Properties predicted by machine learning for known or invented materials (not calculations)

Task: estimate the ML-DFT-r2SCAN result for a neutral missing indium atom (VIn) in LaTmIn4S9 in Aea2 (In-rich limit).
Answer: formation energy E_f 4.08 eV